C2H7BaO8P in P21/c
functional: ML-r²SCAN
mh: 15.0 m_0

Hf3MgAl6Re4 in R3m
functional: ML-r2SCAN, quasi-harmonic to first order
αV/3 at 300 K (r2SCAN): 7.2 ×10⁻⁶ K⁻¹